Within ML-r2SCAN and HSE06, Eu2Th2O7 (space group P42/mnm) is found to have a clamped-ion dielectric permittivity ε(∞) of 4.1.
Within ML-PBEsol+U, MnNb2O6 (space group Pbcn) is found to have a clamped-ion dielectric permittivity ε(∞) of 5.6.
Within ML-DFT-r2SCAN, Fe7Ta3O18 (space group P312) is found to have a clamped-ion dielectric permittivity ε(∞) of 5.9.
Within ML-HSE06, on the structure from r2SCAN, PbNi2SnO6 (space group R3) is found to have an ion-clamped dielectric constant from the HSE06 hybrid functional of 5.1.
Within ML-DFT-HSE06, NiAlO(SbO4) (space group P21/c) is found to have a clamped-ion dielectric permittivity ε(∞) of 3.5.
Within ML-DFT-HSE06, AgCuAsO4 (space group Pnma) is found to have a clamped-ion dielectric permittivity ε(∞) of 4.0.
Within ML-DFT-HSE06, NaSi2N3 (space group P61) is found to have a clamped-ion dielectric permittivity ε(∞) of 3.8.
SrFeF5 (space group Pmmm) was studied in ML-r2SCAN+U and HSE06, where its clamped-ion dielectric permittivity ε(∞) equals 2.2.
RbK2SmV2O8 (space group P-3m1) was studied in ML-DFT-r2SCAN, where its clamped-ion dielectric permittivity ε(∞) equals 3.1.
Within ML-DFT-HSE06, NdCrOSeS (space group I41/amd) is found to have a clamped-ion dielectric permittivity ε(∞) of 8.
K2MgGeSe4 (space group I4/m) was studied in ML-DFT-r2SCAN, where its clamped-ion dielectric permittivity ε(∞) equals 4.5.
CuAlO2 (space group R-3m) was studied in ML-DFT-HSE06, where its clamped-ion dielectric permittivity ε(∞) equals 4.6.
Within ML-DFT-HSE06, maricite NaFePO4 is found to have a clamped-ion dielectric permittivity ε(∞) of 2.8.
Within ML-DFT-r2SCAN, Mg2LaPN4 (space group Pmn21) is found to have an ε_elec from r2SCAN of 5.2.
LiTa2TlS3O3 (space group P-1) was studied in ML-r2SCAN+U and HSE06, where its clamped-ion dielectric permittivity ε(∞) equals 5.7.
CaY4S7 (space group Cm) was studied in ML-HSE06, on the structure from r2SCAN+rVV10, where its ion-clamped dielectric constant from the HSE06 hybrid functional equals 5.8.